Machine-learning estimates, not calculations

With ML-predicted r²SCAN+rVV10, we obtain for Pm-3m Ba3SnO(110) on Fd-3m Ca2Nb2O7(110) (remark: this method failed a lab check: work of separation) a work of separation of 1 J/m². With ML-predicted r²SCAN+rVV10, we obtain for an Al2TiO5 (010)/CsGeI3 (11-20) stack a work of separation of 0.5 J/m². With ML-predicted r²SCAN+rVV10, we obtain for a TiW (100) [bcc (100)]/LaMg3 (111) stack a work of separation of 2.4 J/m². Calculations on a BaO (100)/CuAlTe2 (001) stack with ML-predicted r²SCAN+rVV10 yield a work of separation of 0.4 J/m².